Estimates for ideal, clean interfaces

Q: What does ML-estimated r2SCAN+rVV10 give for Pm-3m TbHg(110) on F-43m BeSe(110) (remark: this method failed a lab check: work of separation)?
A: The interfacial work of separation is 1.34 J/m².

Task: estimate the ML-estimated r2SCAN+rVV10 result for the cubic MgAl₂O₄(110)/cubic HoAuSn(110) interface.
Answer: interfacial work of separation 1.55 J/m²

Q: What does ML-estimated r2SCAN+rVV10 give for the hexagonal CuScO₂(11-20)/cubic CdF₂(110) interface?
A: The interfacial work of separation is 1.64 J/m².

Task: estimate the ML-estimated r2SCAN+rVV10 result for the hexagonal Co(0001)/rhombohedral Ba₃V₂O₈(0001) interface (remark: this method failed a lab check: work of separation).
Answer: interfacial work of separation 0.43 J/m²

Q: What does ML-estimated r2SCAN+rVV10 give for the trigonal SrMg₂N₂(10-11)/cubic LiCl(100) interface?
A: The interfacial work of separation is 0.64 J/m².

Q: What does ML-estimated r2SCAN+rVV10 give for the cubic NiO(100)/monoclinic GdTaO₄(001) interface?
A: The interfacial work of separation is 1.02 J/m².

Task: estimate the ML-estimated r2SCAN+rVV10 result for the cubic PrB₆(111)/hexagonal Zr₃Al₃C₅(0001) interface.
Answer: interfacial work of separation 2.37 J/m²

Task: estimate the ML-estimated r2SCAN+rVV10 result for the orthorhombic Ba₃P₄(010)/cubic Rb₂Se(110) interface.
Answer: interfacial work of separation 0.6 J/m²

Q: What does ML-estimated r2SCAN+rVV10 give for Pm-3m Ni3Si(100) on R-3m BaSiF6(11-20) (remark: this method failed a lab check: work of separation)?
A: The interfacial work of separation is 0.5 J/m².

Q: What does ML-estimated r2SCAN+rVV10 give for Fm-3m Au(111) on Fd-3m YNi2(110)?
A: The interfacial work of separation is 3.28 J/m².

Q: What does ML-estimated r2SCAN+rVV10 give for the hexagonal ZrB₂(10-11)/hexagonal CrSi₂(10-10) interface (remark: this method failed a lab check: work of separation)?
A: The interfacial work of separation is 4.11 J/m².

Task: estimate the ML-estimated r2SCAN+rVV10 result for the cubic PdAs₂(111)/hexagonal WS₂(0001) interface (remark: this method failed a lab check: work of separation).
Answer: interfacial work of separation 0.72 J/m²